{"compound": "Sc4SiS2", "space_group": "Cmcm", "method": "ML-r2SCAN meta-GGA", "absorption of a small sphere in water (400 to 700 nm) [μm²/μm³]": 19.1}
{"compound": "TcH14C19O8F", "space_group": "Pmn2_1", "method": "ML-r2SCAN+rVV10", "vibrational free energy (600 K) [meV/atom]": 124}
{"compound": "Hf6H10CuN8O6", "space_group": "P-1", "method": "ML-HSE06 hybrid DFT", "predicted least direct gap [eV]": 3.55}
{"compound": "CaYTm3In8", "space_group": "P-6m2", "method": "ML-r2SCAN meta-GGA", "reflectance (dip in reflectance) [%]": 55.5}